compound, symmetry, case, method, remark, result
Hf₉Ir₈B₁₂, P-3m1, -, ML-r2SCAN meta-GGA, -, bulk modulus B_0 252 GPa
"glassy nickel-molybdenum-phosphorus (78 at.% Ni, 15 at.% Mo and 7 at.% P)", -, -, ML-r2SCAN meta-GGA, a learned potential made the glass; the modulus is about 15% above a fully relaxed glass's, tensile modulus 136 GPa
Pt₆Ge₂N(10-11) surface, P-3m1, -, ML-r2SCAN meta-GGA, -, E_surf 1.17 J/m^2
Cd, Im-3m, dilute Bi impurity, ML-r2SCAN meta-GGA, -, solution energy relative to the elemental solute 0.50 eV